Estimated by a model fitted to DFT

With ML-predicted r2SCAN+rVV10, we obtain for cubic NdHg(100)/tetragonal IrO2(101) a work of separation per unit area of 4.73 J/m^2.
With ML-predicted r2SCAN+rVV10, we obtain for cubic V3Sb(100)/cubic Pt(111) a work of separation per unit area of 4.73 J/m^2.
With ML-predicted r2SCAN+rVV10, we obtain for P63/mmc TiSe(10-10) on Fm-3m Pd(110) a work of separation per unit area of 2.56 J/m^2.
Calculations on tetragonal Hf2Si(001)/cubic PmPo(100) with ML-predicted r2SCAN+rVV10 yield a work of separation per unit area of 2.25 J/m^2.
Calculations on cubic SrPd2(110)/cubic Y2O3(110) with ML-predicted r2SCAN+rVV10 (remark: this method failed a lab check: work of separation) yield a work of separation per unit area of 1.39 J/m^2.
With ML-predicted r2SCAN+rVV10, we obtain for P63/mmc Co(0001) on Im-3m V(111) a work of separation per unit area of 4.7 J/m^2.
With ML-predicted r2SCAN+rVV10, we obtain for cubic NiMnSb(110)/cubic TiPtGe(110) (remark: this method failed a lab check: work of separation) a work of separation per unit area of 3.54 J/m^2.
With ML-predicted r2SCAN+rVV10, we obtain for P63/mmc Hf3Al3C5(0001) on Pm-3m PrB6(111) a work of separation per unit area of 2.52 J/m^2.
Calculations on Pm-3m MgPd(110) on Cmce BaSiN2(010) with ML-predicted r2SCAN+rVV10 (remark: this method failed a lab check: work of separation) yield a work of separation per unit area of 0.73 J/m^2.
With ML-predicted r2SCAN+rVV10, we obtain for trigonal ZrSe2(0001)/hexagonal BeO(11-20) a work of separation per unit area of 0.28 J/m^2.
With ML-predicted r2SCAN+rVV10, we obtain for cubic ScAs(100)/hexagonal RhTe(10-11) a work of separation per unit area of 1.57 J/m^2.
With ML-predicted r2SCAN+rVV10, we obtain for Fm-3m Pt(100) on P-3m1 SrZn2P2(10-11) (remark: this method failed a lab check: work of separation) a work of separation per unit area of 2.37 J/m^2.
Calculations on Pm-3m MgPd(100) on Pm-3m LuMg(100) with ML-predicted r2SCAN+rVV10 yield a work of separation per unit area of 3.69 J/m^2.
Calculations on cubic TmAu(100)/tetragonal W2B(001) with ML-predicted r2SCAN+rVV10 yield a work of separation per unit area of 3.83 J/m^2.
Calculations on orthorhombic SrY2O4(001)/cubic BeTe(110) with ML-predicted r2SCAN+rVV10 yield a work of separation per unit area of 0.96 J/m^2.
Calculations on Ca(111) on ZrO2(001) (baddeleyite structure) with ML-predicted r2SCAN+rVV10 (remark: this method failed a lab check: a work of adhesion's change between two substrates) yield an interface separation energy of 1.7 J/m^2.
Calculations on P6/mmm NbAu2(11-20) on P-6m2 WC(11-20) with ML-predicted r2SCAN+rVV10 yield a work of separation per unit area of 4.36 J/m^2.
With ML-predicted r2SCAN+rVV10, we obtain for P21/c Pd7Se2(001) on P63/mmc Cd(10-10) a work of separation per unit area of 2.22 J/m^2.
Calculations on rhombohedral YI3(0001)/cubic BaO(100) with ML-predicted r2SCAN+rVV10 yield a work of separation per unit area of 0.21 J/m^2.
Calculations on P21/c Ba2TiO4(10-1) on Fm-3m CaF2(110) with ML-predicted r2SCAN+rVV10 yield a work of separation per unit area of 1.01 J/m^2.
Calculations on tetragonal PdHg(111)/cubic PtIn2(110) with ML-predicted r2SCAN+rVV10 yield a work of separation per unit area of 2.17 J/m^2.
With ML-predicted r2SCAN+rVV10, we obtain for cubic Be2C(111)/cubic Li2Te(111) a work of separation per unit area of 0.34 J/m^2.
Calculations on cubic Pd(111)/trigonal SrZn2As2(0001) with ML-predicted r2SCAN+rVV10 (remark: this method failed a lab check: work of separation) yield a work of separation per unit area of 2.26 J/m^2.
With ML-predicted r2SCAN+rVV10, we obtain for Sr2TiO4(001) (K2NiF4 structure) with a TiAl(101) overlayer (remark: this method failed a lab check: a work of adhesion's change between two substrates) an interface separation energy of 1.26 J/m^2.